orthorhombic Li₂NiO₂ by ML-r²SCAN+U → hole polaron binding 243 meV